Ca5Bi2Se2 (C2/m) by ML-r²SCAN+rVV10 -> hole mass 0.56 m_e
NaAc3Co2O9 (P-3m1) by ML-r²SCAN+U -> hole mass 3.5 m_e
Ba2CrSbO6 (P63/mmc) by ML-r²SCAN -> hole mass 6.5 m_e
ordered Ba2.5Sr0.5B2Te2S4 (Pmn21) by ML-r²SCAN+rVV10 -> hole mass 1.20 m_e
Sr2Cu3O5 (R3) by ML-r²SCAN -> hole mass 2.10 m_e
KTbSe2 (I41/amd) by ML-r²SCAN, averaged at 300 K, over all directions -> mean hole mass 0.75 mₑ
InSiSe3 (C2/m) by ML-r²SCAN+rVV10 -> hole mass 0.90 m_e
ordered WSe1.5S0.5 (R3m) by ML-r²SCAN+rVV10, averaged at 300 K -> mean hole mass 0.79 mₑ
Zr2SnF11 (Ibam) by ML-r²SCAN -> hole mass 8.5 m_e
GaOF (P21/c) by ML-r²SCAN+U -> hole mass 4.1 m_e
AgPdF4 (P21/c) by ML-r²SCAN -> hole mass 2.99 m_e
Sc2GeO5 (C2/c) by ML-r²SCAN -> hole mass 3.7 m_e
SrCeCu2O4 (C2/m) by ML-r²SCAN+U -> hole mass 4.4 m_e
CuCSO3F3 (R-3) by ML-r²SCAN+rVV10, averaged at 300 K -> mean hole mass 7.2 mₑ
Sc2TiSnO6 (P-31c) by ML-r²SCAN+rVV10 -> hole mass 0.85 m_e
Sc2GeSe5 (C2/c) by ML-r²SCAN+rVV10, averaged at 300 K -> mean hole mass 0.89 mₑ
H13C8NO2 (P-1) by an ML model of a calculation of effective masses (r²SCAN on HSE06's structure, without spin-orbit coupling) -> mean hole mass 8.5 mₑ
Ga2GeO5 (P-6) by ML-r²SCAN -> hole mass 6.2 m_e
C14H12N4O5 (P-1) by ML-r²SCAN+rVV10 -> hole mass 8.5 m_e
Fr3Cs3Hf2F14 (P-1) by ML-r²SCAN -> hole mass 27.5 m_e
RbLiKBi (R3m) by ML-r²SCAN+rVV10 -> hole mass 2.08 m_e
RbCd2Cl5 (Cmcm) by ML-r²SCAN+rVV10 -> hole mass 2.13 m_e
Si18H14Cl2CuS2 (P-1) by ML-r²SCAN+rVV10 -> hole mass 2.13 m_e
RbSbTeO6 (P312) by ML-r²SCAN -> hole mass 9.5 m_e
Cs5USe5 (C2/m) by ML-r²SCAN+rVV10 -> hole mass 6.0 m_e
KGaBrCl (R3m) by ML-r²SCAN+rVV10 -> hole mass 1.30 m_e
TiTl4VCl9 (C2/m) by ML-r²SCAN+U -> hole mass 8.3 m_e
WIr14O24 (P1) by an ML model of a calculation of effective masses (r²SCAN on HSE06's structure, without spin-orbit coupling) -> mean hole mass 2.98 mₑ
K2Ir(SH)6 (P-3) by ML-r²SCAN+rVV10 -> hole mass 3.7 m_e
Cs6Cd6Bi3SbTe15 (R-3m) by ML-r²SCAN+rVV10 -> hole mass 0.99 m_e
TiMn2P12 (C2/c) by ML-r²SCAN -> hole mass 1.66 m_e
YBi6SbS12 (P21/m) by ML-r²SCAN+rVV10 -> hole mass 1.37 m_e